Machine-learning estimates, not calculations

Calculations on Ni migration by the interstitial mechanism in InP [F-43m] (zinc-blende, charge 0) with ML-predicted r2SCAN yield a kinetic barrier to long-range diffusion of 0.74 eV.
With estimated r2SCAN, we obtain for interstitially diffusing Br carrying total charge +3 in zinc-blende CdTe a migration barrier of 0.95 eV.
Calculations on Te hopping via vacancies in Al2O3 [R-3c] (corundum, on O's site, paired with a vacancy of O, charge +2) with estimated HSE06 yield a long-range migration barrier of 3.92 eV.
Calculations on interstitial molybdenum diffusion in WSe2 [P63/mmc] (bulk 2H, charge +2) with surrogate HSE06 yield a diffusion barrier of 1.4 eV.
Calculations on the interstitial Ni atom in the 0 charge state in ZrO2 (tetragonal) with ML-predicted r2SCAN yield a diffusion barrier of 1.43 eV.
With estimated r2SCAN, we obtain for Sn atom at an interstitial site in charge state +4 in fluorite CaF2 a migration barrier of 2.68 eV.
Calculations on the -1 state of the Si interstitial in C (diamond-cubic) with ML-estimated r2SCAN yield a diffusion barrier of 3.66 eV.
Calculations on the +1 state of mobile interstitial B in Si2N2O [Cmc21] (orthorhombic) with ML-HSE06 yield an activation energy for migration of 1.55 eV.
With estimated HSE06, we obtain for interstitial Be diffusion in LaAlO3 [R-3c] (rhombohedral, charge +2) an activation energy for migration of 1.32 eV.
With ML-r2SCAN, we obtain for Ta_int [+3] in 3C-SiC a kinetic barrier to long-range diffusion of 2.14 eV.
Calculations on interstitially diffusing Au in the 0 charge state in SiGe (ordered zinc-blende) with estimated HSE06 yield a hopping barrier for long-range diffusion of 0.49 eV.
Calculations on interstitial As atoms [+1] in YOF (rhombohedral) with ML-estimated HSE06 yield a migration energy of 1.43 eV.
With surrogate r2SCAN, we obtain for As_Be + V_Be complex [-1] in BeO (wurtzite) an activation energy for migration of 2.42 eV.
With surrogate HSE06, we obtain for diffusing I interstitials carrying total charge +3 in Ge (diamond-cubic) a diffusion barrier of 1.99 eV.
With surrogate r2SCAN, we obtain for the Zr interstitial in charge state 0 in GaN (wurtzite) a migration energy of 1.58 eV.
Calculations on the +2 state of Sn atom at an interstitial site in ZnS (zinc-blende) with surrogate r2SCAN yield a long-range migration barrier of 1.01 eV.
With ML-predicted r2SCAN, we obtain for S migration by the interstitial mechanism in GeO2 [P42/mnm] (rutile, charge +2) a migration barrier of 1.51 eV.
With estimated r2SCAN, we obtain for Hf in interstitial configuration with charge +2 in zinc-blende GaAs an activation energy for migration of 1.68 eV.
Calculations on diffusing As interstitials, q = 0 in zinc-blende ZnTe with estimated r2SCAN yield a migration barrier of 0.4 eV.
Calculations on interstitially diffusing Y, q = +3 in LiTaO3 [R3c] (rhombohedral) with surrogate r2SCAN yield a migration barrier of 2.8 eV.
With ML-estimated DFT-r2SCAN, we obtain for interstitial vanadium diffusion in β-Ga<sub>2</sub>O<sub>3</sub> (5+ charge state) a migration barrier of 1.37 eV.
With surrogate r²SCAN, we obtain for vanadium hopping between interstitial positions in silicon (charge state +1) a migration barrier of 1.19 eV.
Calculations on interstitial Mn diffusion in TiO2 [P42/mnm] (rutile, charge +2) with surrogate r2SCAN yield a long-range migration barrier of 0.67 eV.
With ML-predicted r2SCAN, we obtain for In migration by the vacancy mechanism in HfO2 [P21/c] (monoclinic, on Hf's site, paired with a vacancy of Hf, charge -5) a migration energy of 2.34 eV.
Calculations on interstitially diffusing Mo carrying total charge +1 in rutile SnO2 with estimated r2SCAN yield a hopping barrier for long-range diffusion of 1.05 eV.
Calculations on the +3 state of interstitial Ti in In2O3 (bixbyite) with ML-predicted r2SCAN yield a migration energy of 1.47 eV.
Calculations on Ni on the Zn site paired with a Zn vacancy with charge -2 in ZnSe [F-43m] (zinc-blende) with surrogate HSE06 yield a kinetic barrier to long-range diffusion of 1.43 eV.
With ML-r2SCAN, we obtain for boron migration by the vacancy mechanism in Sc2O3 [Ia-3] (bixbyite, on Sc's site, paired with a vacancy of Sc, charge -3) a migration enthalpy of 2.04 eV.
Calculations on Ga on interstitial sites in the +3 charge state in bulk 2H-WS2 with ML-estimated HSE06 yield an activation energy for migration of 1.15 eV.
With surrogate r2SCAN, we obtain for germanium migration by the vacancy mechanism in TaC [Fm-3m] (rock-salt, on Ta's site, paired with a vacancy of Ta) a diffusion barrier of 4.4 eV.
With estimated HSE06, we obtain for Hf_i, q = 0 in BAs (zinc-blende) a diffusion barrier of 2.75 eV.
With ML-estimated r2SCAN, we obtain for the -3 state of the N_P-V_P pair in GaP (zinc-blende) a long-range migration barrier of 2.79 eV.